Estimated by a model fitted to DFT

Compound, Theory, Remark, Work of separation [J/m²]
hexagonal Mg(0001) on an α-SrTa2O6(100) substrate, surrogate r2SCAN+rVV10, this method failed a lab check: work of separation, 0.78
hexagonal Hf(10-11) on a Nowotny–Juza LiZnP(110) substrate, surrogate r2SCAN+rVV10, this method failed a lab check: work of separation, 2.35
orthorhombic YGe3(010) on a trigonal Nd2O2Se(01-11) substrate, surrogate r2SCAN+rVV10, this method failed a lab check: work of separation, 1.38
tetragonal Mo2N(001) on a hexagonal Y5Ge3(10-10) substrate, surrogate r2SCAN+rVV10, -, 2.84
Pm-3m VRh3(111) on Fd-3m Si(110), surrogate r2SCAN+rVV10, this method failed a lab check: work of separation, 4.15
tetragonal TiSb2(110) on a trigonal GeO2(10-10) substrate, surrogate r2SCAN+rVV10, this method failed a lab check: work of separation, 2.81
hexagonal Ti(0001) on a cubic HfN(100) substrate, surrogate r2SCAN+rVV10, -, 3.71
hexagonal V2AlC(10-10) on a cubic YbHg(110) substrate, surrogate r2SCAN+rVV10, -, 1.87
P6/mmm HfB2(11-20) on Cmcm HfSi2(010), surrogate r2SCAN+rVV10, -, 4.33
Fddd TiGe2(001) on I-4 Ti3Ge(110), surrogate r2SCAN+rVV10, -, 3.15
hexagonal ScB2(0001) on a rhombohedral MgCN2(01-12) substrate, surrogate r2SCAN+rVV10, this method failed a lab check: work of separation, 1.14
tetragonal Ba2OTe(001) on a tetragonal SnF4(001) substrate, surrogate r2SCAN+rVV10, -, 0.33
Fm-3m NbN(100) on P4/nmm ThOTe(001), surrogate r2SCAN+rVV10, this method failed a lab check: work of separation, 0.76
hexagonal Ti2InN(10-10) on a cubic HfPdSn(110) substrate, surrogate r2SCAN+rVV10, this method failed a lab check: work of separation, 1.78
face-centered cubic Ag(100) on a tetragonal Pt2Si(101) substrate, surrogate r2SCAN+rVV10, -, 2.28
full-Heusler Co2FeAl(100) on a cubic RbAu(110) substrate, surrogate r2SCAN+rVV10, this method failed a lab check: work of separation, 1.43